Values estimated by a neural network for real and hypothetical materials (not calculations)

Formula & Space group & Case & Method & Remark & Result \\
\hline
CaO & P4/nmm & La on Ca's site & ML-HSE06 & further charges may be stable & transition level above valence band (+1/0) 5.12 eV \\
monoclinic Sr$_{5}$Ni$_{2}$ & C2/c & - & ML-r2SCAN & - & energy of formation 0.08 eV/atom \\
Y7Au2S2 & Imm2 & - & ML-r2SCAN & - & plasma frequency 2.10 eV \\
InGaP$_{2}$(001) covered by IrGa & - & - & ML-r2SCAN & - & interface energy 0.63 J/m² \\
orthorhombic LaIr$_{2}$Si$_{2}$ & Pnma & (001) slab & ML-r2SCAN & - & surface energy 1.51 J/m2 \\
non-crystalline Nb$_{52}$Ni$_{48}$ & - & - & ML-r2SCAN & a learned potential made the glass & density 8.75 g/cm³ \\
Mg$_{0.63}$Ta$_{0.29}$Si$_{0.08}$O$_{1.515}$ glass & - & - & ML-HSE06 & a learned potential made the glass & estimated gap with tail states 5.05 eV \\
monoclinic Ca$_{2}$Mg$_{11}$H$_{2}$C$_{8}$O$_{30}$ & Cm & - & ML-r2SCAN & - & electronic permittivity by r2SCAN 2.64 \\
K2ZnSbH & P21/m & - & ML-r2SCAN & - & mean electron mass 0.69 m_e \\
Cu3Ni4HgV16O48 & C2 & - & ML-HSE06 & - & estimated band gap 3.15 eV \\
BaRaMnS3 & Cmcm & - & ML-r²SCAN+rVV10 & - & hole mass 4.2 m_e \\
TaAs$_{2}$ bilayer & - & - & ML-r²SCAN+rVV10 & this method failed a lab check & work of separation 0.429 J/m² \\
rhombohedral LuAlSeS$_{2}$ & R3m & - & ML-r2SCAN & - & mean lattice thermal conductivity with one isotope of each element at 300 K by the Boltzmann equation in r2SCAN 10.7 W/(m K) \\
orthorhombic Ca$_{3}$Pd$_{8}$Ge$_{3}$ & Pnnm & (Pd_Ge + Ge_Pd) defect complex, charge: 0 & ML-r2SCAN & - & energy to exchange two nearby atoms 1.31 eV \\
a-Be$_{2}$Sm$_{2}$O$_{5}$/GaN stack & - & - & ML-r²SCAN with hybrid band edges & a learned potential made the glass; this method failed a lab check; 4f levels left out & electron barrier 1.79 eV \\
Si$_{0.71}$Mg$_{0.19}$Al$_{0.1}$O$_{1.76}$ glass & - & - & ML-r2SCAN & a learned potential made the glass & estimated gap with tail states 4.53 eV \\